Approximate values: calculated results with some random noise added.

Note that the approximate r2SCAN (VASP, relaxed, k points: 4) ΔSBH for electrons for P substituting for Ge in an amorphous Ti0.50(Si,Ge)0.50 contact film on Si0.5Ge0.5 (sample 10, site 11, 6 Ti and 2 Si neighbors) is about 0.0 eV.
The approximate r2SCAN (VASP, relaxed) value of the ΔSBH for electrons for P for Si in plane 1 (site 3, with 2 Ti, 1 Ge and 2 Si as neighbours) at a contact of amorphous Ti0.62(Si,Ge)0.38 on Si0.5Ge0.5, sample 1 is about -0.1 eV.
Result for Sb for Ge in plane 2 (site 7, with 1 Ti, 2 Ge and 1 Si as neighbours) at a contact of amorphous Ti0.50(Si,Ge)0.50 on Si0.5Ge0.5, wide sample 9, approximate HSE06 + spin-orbit coupling level, ΔSBH for electrons: -0.07 eV.
For a system consisting of P substituting for Si in atomic layer 1 of the interface between amorphous Co0.50Si0.50 and Si (site 1, coordinated by 1 Co and 3 Si, sample 2), the approximate r2SCAN (VASP, relaxed) ΔSBH for electrons is about -0.2 eV.
Property: ΔSBH for electrons; system: Si-site In at the junction of amorphous Ti0.50Si0.50 with Si (wide sample no. 10, plane 1, site no. 1, local environment: 1 Ti, 4 Si); approximate HSE06 (VASP, unrelaxed) value: about 0.17 eV.
For substitutional P on Si site 1 (1 Co and 4 Si neighbors) in the film of the amorphous Co0.50Si0.50/Si contact (sample 2), approximate HSE06 (Ansatz, unrelaxed, k points: 2) gives the ΔSBH for electrons as about -0.4 eV.
The approximate r2SCAN (VASP, relaxed, k points: 6) result for the ΔSBH for electrons of Ga substituting for Ge in plane 5 (site 3, 3 Ge and 1 Si neighbors) at the a-Ti0.50(Si,Ge)0.50/Si0.5Ge0.5 interface, sample 9 is 0.9 eV.
With approximate HSE06 + spin-orbit coupling, the ΔSBH for electrons for Ga for Si in plane 5 (site 2, with 4 Si as neighbours) at a contact of amorphous Ti0.50Si0.50 on Si, sample 1 is 1.1 eV.
If approximate r2SCAN (VASP, relaxed) is used for Se substituting for Si in atomic plane 4 of the interface between amorphous Ti0.50(Si,Ge)0.50 and Si0.5Ge0.5 (site 2, coordinated by 2 Ge and 2 Si, sample 13), the resulting ΔSBH for electrons is -0.69 eV.
Our approximate r2SCAN (VASP, relaxed, k points: 3) estimate of the ΔSBH for electrons for the As-on-Si defect in atomic layer 5 (site 1, next to 4 Si atoms) of the Si/amorphous Ti0.50Si0.50 junction, wide sample 1 is about -0.31 eV.
We consider wide sample 3 of an amorphous Ti0.50(Si,Ge)0.50 contact on Si0.5Ge0.5 with Sb in place of Si at site 1 of atomic layer 1 (neighboring atoms: 1 Ti, 2 Ge and 2 Si), for which the approximate r2SCAN (VASP, relaxed) ΔSBH for electrons is 0.0 eV.
If approximate HSE06 (VASP, unrelaxed) is used for P substituting for Si in atomic plane 1 of the interface between amorphous Ti0.50(Si,Ge)0.50 and Si0.5Ge0.5 (site 1, coordinated by 3 Ge and 1 Si, sample 15), the resulting ΔSBH for electrons is about -0.66 eV.
With the approximate r2SCAN (Ansatz, unrelaxed, k points: 4) functional, the ΔSBH for electrons for substitutional As on Si site 8 (6 Ti and 2 Si neighbors) in the film of the amorphous Ti0.62Si0.38/Si contact (sample 1) works out to about -0.16 eV.
This section concerns In for Si in the film (site 10, with 4 Ti and 3 Si as neighbours) at a contact of amorphous Ti0.50Si0.50 on Si, wide sample 10, whose ΔSBH for electrons in approximate HSE06 + spin-orbit coupling (Ansatz) is 0.03 eV.
